Machine-learning estimates, not calculations

Q: What does ML-estimated r²SCAN+rVV10 give for Al<sub>5</sub>C<sub>3</sub>N (0001) covered by CuInSe<sub>2</sub> (101)?
A: The work of separation (WoS) is 0.6 J/m^2.

Q: What does ML-estimated r²SCAN+rVV10 give for Im-3m Cs(110) on P63/mmc Mg(10-10)?
A: The work of separation (WoS) is 0.6 J/m^2.

Q: What does ML-estimated r²SCAN+rVV10 give for Fm-3m LaMg3(110) on Cc Ga2Se3(010) (remark: this method failed a lab check: work of separation)?
A: The work of separation (WoS) is 1.7 J/m^2.

Q: What does ML-estimated r²SCAN+rVV10 give for Fm-3m Ni(100) on Ibam Ba2ZnSb2(110) (remark: this method failed a lab check: work of separation)?
A: The work of separation (WoS) is 1.4 J/m^2.

Q: What does ML-estimated r²SCAN+rVV10 give for TmIn<sub>3</sub> (100) covered by α-W (100)?
A: The work of separation (WoS) is 4.1 J/m^2.

Q: What does ML-estimated r²SCAN+rVV10 give for Ba<sub>2</sub>ZnN<sub>2</sub> (001) covered by SnO<sub>2</sub> (110)?
A: The work of separation (WoS) is 1.4 J/m^2.

Task: estimate the ML-estimated r²SCAN+rVV10 result for Fm-3m DyH2(111) on Pm-3m LaPb3(111).
Answer: work of separation (WoS) 1.3 J/m^2

Q: What does ML-estimated r²SCAN+rVV10 give for LiC (011) covered by ThP (100) (remark: this method failed a lab check: work of separation)?
A: The work of separation (WoS) is 0.9 J/m^2.

Q: What does ML-estimated r²SCAN+rVV10 give for Pm-3m PrMg(100) on I-42m Cu2ZnSiTe4(001) (remark: this method failed a lab check: work of separation)?
A: The work of separation (WoS) is 2.2 J/m^2.

Task: estimate the ML-estimated r²SCAN+rVV10 result for RbYS<sub>2</sub> (11-20) covered by Na<sub>2</sub>S (111).
Answer: work of separation (WoS) 0.5 J/m^2

Task: estimate the ML-estimated r²SCAN+rVV10 result for Ni<sub>3</sub>Sn<sub>4</sub> (20-1) covered by Ru<sub>7</sub>B<sub>3</sub> (10-10).
Answer: work of separation (WoS) 3.3 J/m^2

Task: estimate the ML-estimated r²SCAN+rVV10 result for Nb<sub>3</sub>Al<sub>2</sub>C (100) covered by Th (111).
Answer: work of separation (WoS) 3.3 J/m^2

Task: estimate the ML-estimated r²SCAN+rVV10 result for Fm-3m RbBr(100) on Pnma MoO3(100).
Answer: work of separation (WoS) 0.2 J/m^2

Q: What does ML-estimated r²SCAN+rVV10 give for Fm-3m HgF2(111) on Fm-3m CaF2(111)?
A: The work of separation (WoS) is 1 J/m^2.

Task: estimate the ML-estimated r²SCAN+rVV10 result for the Cu (001)/WSi<sub>2</sub> (110) interface (remark: this method has passed no lab check, and failed one on pairs that react).
Answer: interfacial cleavage energy 3.4 J/m^2

Task: estimate the ML-estimated r²SCAN+rVV10 result for the Os (0001)/Mo<sub>2</sub>B (101) interface (remark: this method has passed no lab check, and failed one on pairs that react).
Answer: interfacial cleavage energy 5.4 J/m^2

Task: estimate the ML-estimated r²SCAN+rVV10 result for the Mg (0001)/RhSi (110) interface (remark: this method has passed no lab check, and failed one on pairs that react).
Answer: interfacial cleavage energy 2 J/m^2

Task: estimate the ML-estimated r²SCAN+rVV10 result for RuO<sub>2</sub> (110) covered by Ti<sub>2</sub>GaN (10-11).
Answer: work of separation (WoS) 3.7 J/m^2

Q: What does ML-estimated r²SCAN+rVV10 give for Pm-3m Pd3Sn(100) on F-43m LiAlSi(110) (remark: this method failed a lab check: work of separation)?
A: The work of separation (WoS) is 3.4 J/m^2.

Task: estimate the ML-estimated r²SCAN+rVV10 result for CaI<sub>2</sub> (0001) covered by In (110) (remark: this method failed a lab check: work of separation).
Answer: work of separation (WoS) 0.2 J/m^2

Q: What does ML-estimated r²SCAN+rVV10 give for Pm-3m YPt3(110) on P-6m2 WC(10-11)?
A: The work of separation (WoS) is 4.3 J/m^2.

Q: What does ML-estimated r²SCAN+rVV10 give for TaON (100) covered by SrCO<sub>3</sub> (101)?
A: The work of separation (WoS) is 1.1 J/m^2.

Task: estimate the ML-estimated r²SCAN+rVV10 result for Cu<sub>2</sub>CdSiTe<sub>4</sub> (001) covered by Fe (110) (remark: this method failed a lab check: work of separation).
Answer: work of separation (WoS) 1.8 J/m^2

Q: What does ML-estimated r²SCAN+rVV10 give for Sr<sub>2</sub>Ge (001) covered by Ru (10-11) (remark: this method failed a lab check: work of separation)?
A: The work of separation (WoS) is 2.3 J/m^2.

Task: estimate the ML-estimated r²SCAN+rVV10 result for Ba<sub>2</sub>ZnN<sub>2</sub> (001) covered by IrAs<sub>3</sub> (110).
Answer: work of separation (WoS) 1.8 J/m^2

Q: What does ML-estimated r²SCAN+rVV10 give for P63/mcm Hf5Si3(10-10) on Fm-3m Rh(100)?
A: The work of separation (WoS) is 6 J/m^2.

Task: estimate the ML-estimated r²SCAN+rVV10 result for Nb<sub>2</sub>Se (100) covered by hexagonal La (0001).
Answer: work of separation (WoS) 2.1 J/m^2

Task: estimate the ML-estimated r²SCAN+rVV10 result for BAs (110) covered by Mg<sub>2</sub>SiO<sub>4</sub> (010).
Answer: work of separation (WoS) 1.4 J/m^2

Task: estimate the ML-estimated r²SCAN+rVV10 result for Ti<sub>3</sub>AlC<sub>2</sub> (0001) covered by VRh<sub>3</sub> (100).
Answer: work of separation (WoS) 5.5 J/m^2

Task: estimate the ML-estimated r²SCAN+rVV10 result for Be<sub>2</sub>C (111) covered by IrGe<sub>4</sub> (0001) (remark: this method failed a lab check: work of separation).
Answer: work of separation (WoS) 1.5 J/m^2

Task: estimate the ML-estimated r²SCAN+rVV10 result for tetragonal GeO<sub>2</sub> (110) covered by InBi (102) (remark: this method failed a lab check: work of separation).
Answer: work of separation (WoS) 0.6 J/m^2

Task: estimate the ML-estimated r²SCAN+rVV10 result for Rb<sub>3</sub>AuO (110) covered by LaZn (110) (remark: this method failed a lab check: work of separation).
Answer: work of separation (WoS) 1.7 J/m^2